These calculated values have been blurred a little, so none is exact

Calculations on Ge on Si's site next to interstitial Fe in diamond cubic Si [Fd-3m] with approximate HSE06 yield a binding energy (positive if they attract) (between neutral defects) of -0.04 eV.

With approximate HSE06, we obtain for Mg on Si's site next to vanadium (V, which isn't a vacancy) on Si's site in 4H-SiC [P63mc] a binding energy (positive if they attract) (Mg_Si(-2) + vanadium_Si(0) → Mg_Si–vanadium_Si(-2)) of 1.11 eV.

With approximate HSE06, we obtain for F on O's site next to Sr on Zr's site in monoclinic ZrO2 [P21/c] (remark: the host may rearrange around F_O–Sr_Zr(+2); the host may rearrange around Sr_Zr(+2)) a binding energy (positive if they attract) (Fermi level at the host's own trapped hole's level) of 0.63 eV.

With approximate HSE06, we obtain for the Ca-Ge pair (CaAl–GeAl) in AlN a binding energy (positive if they attract) (Ca_Al(-1) + Ge_Al(-1) → Ca_Al–Ge_Al(-2)) of -0.09 eV.

With approximate HSE06, we obtain for Zn on In's site next to a vacancy of In in bixbyite In2O3 [Ia-3] (remark: Zn_In–v_In(-4) may not be converged) a binding energy (positive if they attract) (Zn_In(-1) + v_In(-3) → Zn_In–v_In(-4)) of -0.85 eV.

Calculations on the N-N pair (NO–NO) in zircon-type ZrSiO₄ with approximate HSE06 yield a binding energy (positive if they attract) (N_O(0) + N_O(0) → N_O–N_O(0)) of 0.98 eV.

With approximate HSE06, we obtain for the Si-vacancy pair (SiHf–VHf) in monoclinic ordered Hf₀.₅Zr₀.₅O₂ [Pc, no. 7] (an ordered alloy) (remark: Si_Hf–v_Hf(-4) may not be converged; v_Hf can rearrange into a lower defect) a binding energy (positive if they attract) (Si_Hf(0) + v_Hf(-4) → Si_Hf–v_Hf(-4)) of 1.39 eV.

Calculations on the C-Cd pair (CP–CdIn) in InP with approximate HSE06 (remark: C_P–Cd_In can rearrange into a lower defect) yield a binding energy (positive if they attract) (between neutral defects) of -0.29 eV.

With approximate HSE06, we obtain for interstitial F next to interstitial H in wurtzite GaN [P63mc] (remark: F_i–H_i can rearrange into a lower defect; F_i can rearrange into a lower defect) a binding energy (positive if they attract) (F_i(0) + H_i(+1) → F_i–H_i(+1)) of 1.02 eV.

Calculations on As on Ga's site next to C on As's site in zinc-blende GaAs [F-43m] with approximate HSE06 yield a binding energy (positive if they attract) (Fermi level at mid-gap) of 0.23 eV.

Calculations on C on N's site next to a vacancy of B in BN [F-43m] with approximate HSE06 (remark: C_N–v_B can rearrange into a lower defect) yield a binding energy (positive if they attract) (C_N(0) + v_B(0) → C_N–v_B(0)) of 2.25 eV.

With approximate HSE06, we obtain for Cl on Te's site next to P on Te's site in zinc-blende CdTe [F-43m] a binding energy (positive if they attract) (Cl_Te(+1) + P_Te(-1) → Cl_Te–P_Te(0)) of 0.1 eV.

Calculations on a vacancy of Al next to a vacancy of As in zinc-blende AlAs [F-43m] with approximate HSE06 (remark: v_Al can rearrange into a lower defect) yield a binding energy (positive if they attract) (between neutral defects) of 2.72 eV.

With approximate HSE06, we obtain for the As-Mg pair (AsC–MgC) in diamond (C) a binding energy (positive if they attract) (As_C(+1) + Mg_C(-1) → As_C–Mg_C(0)) of 2.6 eV.

With approximate HSE06, we obtain for a vacancy of In next to a vacancy of O in InGaZnO4 [P2/m] (an ordered alloy) (remark: the host may rearrange around v_In(0)) a binding energy (positive if they attract) (between neutral defects) of 4.16 eV.

Calculations on the P-P pair (PGe–PSi) in zinc blende Si₀.₅Ge₀.₅ [F4̄3m, no. 216] (an ordered alloy) with approximate HSE06 (remark: P_Ge–P_Si can rearrange into a lower defect; P_Si(+1) can rearrange into a lower defect) yield a binding energy (positive if they attract) (P_Ge(+1) + P_Si(+1) + 2 e⁻ → P_Ge–P_Si(0)) of 0.55 eV.

With approximate HSE06, we obtain for Al on Zn's site next to N on Se's site in zinc-blende ZnSe [F-43m] a binding energy (positive if they attract) (between neutral defects) of 3.37 eV.

With approximate HSE06, we obtain for the Mg-Si pair (MgHf–SiHf) in monoclinic HfO₂ [P2₁/c, no. 14] (remark: the host may rearrange around Mg_Hf–Si_Hf(+1); a lower state of Mg_Hf–Si_Hf(+1) may be missing) a binding energy (positive if they attract) (Mg_Hf(0) + Si_Hf(+1) → Mg_Hf–Si_Hf(+1)) of 0.9 eV.

Calculations on the F-vacancy pair (FO–VAl) in theta-Al₂O₃ with approximate HSE06 yield a binding energy (positive if they attract) (F_O(+1) + v_Al(-2) → F_O–v_Al(-1)) of 1.83 eV.

Calculations on Ge on La's site next to interstitial O in hexagonal La2O3 [P-3m1] with approximate HSE06 (remark: some electrons of Ge_La–O_i(-5) may be the host's own; the host may rearrange around Ge_La–O_i(-5)) yield a binding energy (positive if they attract) (Ge_La(-3) + O_i(-2) → Ge_La–O_i(-5)) of 0.11 eV.

Calculations on the Si-vacancy pair (SiY–VY) in cubic Y₂O₃ with approximate HSE06 (remark: the host may rearrange around Si_Y–v_Y(0)) yield a binding energy (positive if they attract) (between neutral defects) of 4.44 eV.

Calculations on the C-Li pair (C_Ge–Liᵢ) in Ge with approximate HSE06 yield a binding energy (positive if they attract) (between neutral defects) of 0.16 eV.

With approximate HSE06, we obtain for the Cu-Na pair (CuZn–NaZn) in ZnO (remark: a level of Na_Zn may be missing) a binding energy (positive if they attract) (Fermi level at the valence band's top) of 0.69 eV.

With approximate HSE06, we obtain for In on Ga's site next to Ti on Ga's site in beta-Ga2O3 [C2/m] a binding energy (positive if they attract) (Fermi level at mid-gap) of -0.13 eV.